Approximate values from a learned model for known or invented materials (not first-principles results).

Task: estimate the ML-r2SCAN+rVV10 result for Ni$_2$O$_9$P$_4$ [Cc, #9].
Answer: cohesion energy 5.07 eV atom⁻¹

Task: estimate the ML-r²SCAN result for HfNi$_2$Zn$_2$ [C2/c, #15].
Answer: interband contribution to ε$_2$ at 5 eV 8.8